A machine-learned model estimated all of the following values to approximate the stated functional; they are not calculations or measurements. Some random noise has been added.

ML-r2SCAN | a single Sb atom replacing Ge at the boundary between Ge (001) and a film of GdSi2 (remark: an idealized interface) | segregation energy (minimum dopant energy over interface sites minus its energy within the semiconductor) | about -1.43 eV
The value we adopt for the ML-r2SCAN segregation energy per dopant atom of S occupying one Si site placed at the alpha-FeSi2-on-Si (001) interface (remark: an idealized interface) is -1.2 eV.
With ML-r2SCAN, the segregation energy (dopant energy at the best interface site minus that inside the semiconductor) for a single F interstitial at the interface that Si (001) forms with LaZn4 (remark: an idealized interface) is -2.69 eV.
For an interface between Ni4B3 (relaxed from COD 1510942) and Si (001) containing an extra Co atom between lattice sites (remark: an idealized interface), the ML-r2SCAN interface segregation energy is about -2.6 eV.
With exchange and correlation described by ML-r2SCAN, the bulk-to-interface segregation energy for Sn at a site normally held by Si located at the Si (001)/Ti (hcp) boundary (remark: an idealized interface) is -0.46 eV.
The ML-r2SCAN functional places the interfacial dopant segregation energy for the Cr_i defect at an interface site in the IrSn (relaxed from COD 1522618)/Si (001) stack (remark: an idealized interface) at about -1.6 eV.
System: a single vanadium interstitial at an interface site in the BaGe6/Si (001) stack (remark: an idealized interface); functional: ML-r2SCAN; interface segregation energy: -1.39 eV.
In this work, the dopant segregation energy (best interface site relative to the semiconductor interior, negative if the interface is preferred) for the Se-on-Si substitution at the Si (111) face beneath a layer of Sn (remark: an idealized interface) at the ML-r2SCAN level is -1.44 eV.
Checked the ML-r2SCAN energy of segregation (dopant at the optimal interface site minus dopant in the semiconductor) for TiSi on SiGe (001) with a substitutional P atom at the interface (remark: an idealized interface) and got -1.6 eV.
If you need the bulk-to-interface segregation energy for the Ru_i defect at the interface of Si (110) with an overlayer of SrSi (remark: an idealized interface), ML-r2SCAN gives -2.29 eV.
The table lists the ML-r2SCAN solute segregation energy (energy with the dopant at its preferred interface site less that with it in the semiconductor) for the Ni interstitial in the interfacial region of NbPtSi (relaxed from COD 1522281)/Ge (001) (remark: an idealized interface) as -1.71 eV.
